Machine-learning estimates (not simulated directly):

With ML-r²SCAN+U, we obtain for CdSm2NiS5 (space group Immm) (temperature: 300 K) a lattice thermal conductivity κ_pure of isotopically pure material of 1.78 W/(m·K).
Calculations on amorphous silicon lanthanum scandium oxynitride (Si0.87La0.07Sc0.06O1.407N0.352) with ML-r²SCAN+rVV10 (remark: a learned potential made the glass) yield an elastic modulus (E) of 95 GPa.